ML-r2SCAN+rVV10 predicts that the (021) surface plane of orthorhombic Pr2Au5Zn5 [Pmmm, #47] has a vacuum work function of 3.90 eV.

ML-GGA-PBEsol gives the (10-12) surface plane of trigonal TaVInC [P-3m1, #164] a vacuum work function of 3.96 eV.